Estimated by a model fitted to DFT

At the ML-estimated HSE06 level, interstitial Cr next to interstitial Li in HfO2 (Pca21) (remark: shallow levels aren't counted) shows a transition level above valence band (0/-1) of 5.04 eV.